Estimated by a model fitted to DFT

Q: What does surrogate r2SCAN+rVV10 give for Sn(100)/Ti3AlN(110)?
A: The work of separation is 3.1 J/m².

Task: estimate the surrogate r2SCAN+rVV10 result for Ti2O(10-10)/CuAl2(211).
Answer: work of separation 3.8 J/m²

Task: estimate the surrogate r2SCAN+rVV10 result for K(110) on VC(110) (rock salt structure) (remark: this method has passed no lab check, and failed one on pairs that react).
Answer: work of separation 1.3 J/m²

Q: What does surrogate r2SCAN+rVV10 give for PtGe2(010)/TaP(001)?
A: The work of separation is 3.5 J/m².

Task: estimate the surrogate r2SCAN+rVV10 result for Pm-3m Cu3Au(110) on P4/mbm Nb3B2(110).
Answer: work of separation 3.9 J/m²

Q: What does surrogate r2SCAN+rVV10 give for P-31c Ti3O(0001) on P-3m1 BaMg2As2(0001) (remark: this method failed a lab check: work of separation)?
A: The work of separation is 1.8 J/m².

Task: estimate the surrogate r2SCAN+rVV10 result for a Ca(111) coating on N-ended MoN(11−20) (remark: this method has passed no lab check, and failed one on pairs that react).
Answer: work of separation 2.6 J/m²

Task: estimate the surrogate r2SCAN+rVV10 result for HfIr3(100)/TlInS2(10-12) (remark: this method failed a lab check: work of separation).
Answer: work of separation 2.5 J/m²

Task: estimate the surrogate r2SCAN+rVV10 result for BaNbO3(100)/CaHBr(001) (remark: this method failed a lab check: work of separation).
Answer: work of separation 0.6 J/m²

Task: estimate the surrogate r2SCAN+rVV10 result for Fm-3m Al(110) on P21 Te2O5(10-1) (remark: this method failed a lab check: work of separation).
Answer: work of separation 3 J/m²

Task: estimate the surrogate r2SCAN+rVV10 result for InSe(0001) (P6_3/mmc)/Be2C(111).
Answer: work of separation 0.3 J/m²

Task: estimate the surrogate r2SCAN+rVV10 result for CuAl2(101)/Ba3Nb2O8(01-12) (remark: this method failed a lab check: work of separation).
Answer: work of separation 0.9 J/m²

Q: What does surrogate r2SCAN+rVV10 give for hexagonal Co(0001)/BiNbO4(110) (remark: this method failed a lab check: work of separation)?
A: The work of separation is 1.7 J/m².

Q: What does surrogate r2SCAN+rVV10 give for Nb3Pt(110)/Ba2OTe(001) (remark: this method failed a lab check: work of separation)?
A: The work of separation is 1.1 J/m².

Q: What does surrogate r2SCAN+rVV10 give for NiS(02-21)/PdGa(110)?
A: The work of separation is 1.8 J/m².

Q: What does surrogate r2SCAN+rVV10 give for TaTe4(110)/LaGaO3(001) (remark: this method failed a lab check: work of separation)?
A: The work of separation is 0.3 J/m².